Within ML-r2SCAN, PbSO<sub>4</sub> [I4<sub>1</sub>/a, no. 88] is found to have an electron effective mass of 0.9 m_e. Mg<sub>2</sub>Sc<sub>2</sub>O<sub>5</sub> [Pbam, no. 55] was studied in ML-r2SCAN, where its electron effective mass equals 1.3 m_e. C<sub>2</sub>S<sub>4</sub>O<sub>6</sub>F<sub>4</sub> [P2<sub>1</sub>/c, no. 14] was studied in ML-r²SCAN+rVV10, where its electron effective mass equals 5 m_e. Na<sub>2</sub>Se<sub>2</sub>O<sub>7</sub> [P1, no. 1] was studied in ML-r²SCAN+rVV10, without spin-orbit coupling, over all directions, where its electron effective mass equals 0.7 m_e. RaSrSc4O8 [#44] was studied in ML-r2SCAN, where its electron effective mass equals 1.0 m_e. Ba<sub>3</sub>Sc<sub>2</sub>UO<sub>9</sub> [P-3m1, no. 164] was studied in ML-r2SCAN, where its electron effective mass equals 29 m_e. Hg3NbO8 [Cmc21] was studied in ML-r²SCAN+U, where its electron effective mass equals 5 m_e. Cd4MnTe5 [I-4] was studied in ML-r²SCAN+rVV10, where its electron effective mass equals 0.14 m_e. Within ML-r²SCAN+U, ZrNb<sub>4</sub>Sn<sub>3</sub>O<sub>16</sub> [P-1, no. 2] is found to have an electron effective mass of 2.3 m_e. ordered Cs<sub>1.5</sub>K<sub>0.5</sub>SeS<sub>3</sub>O [Pnma, no. 62] was studied in ML-r2SCAN, where its electron effective mass equals 2.0 m_e. Within ML-r2SCAN, Ge<sub>2</sub>B<sub>2</sub>O<sub>7</sub> [C2/m, no. 12] is found to have an electron effective mass of 0.5 m_e. Within ML-r²SCAN+rVV10, Ba<sub>2</sub>SrMg<sub>3</sub>Te<sub>6</sub> [Cm, no. 8] is found to have an electron effective mass of 0.5 m_e. Within ML-r²SCAN+rVV10, GdAgSnTe<sub>3</sub> [P2<sub>1</sub>/m, no. 11] is found to have an electron effective mass of 0.6 m_e. Within ML-r²SCAN+U, ZnBaCoF<sub>6</sub> [P-31c, no. 163] is found to have an electron effective mass of 18 m_e. Ca<sub>3</sub>Ge<sub>2</sub>Te<sub>3</sub>C<sub>4</sub>O<sub>18</sub> [R-3, no. 148] was studied in ML-r2SCAN, where its electron effective mass equals 2.4 m_e. Within ML-r²SCAN+rVV10, Li<sub>3</sub>PrBr<sub>6</sub> [C2, no. 5] is found to have an electron effective mass of 2.1 m_e.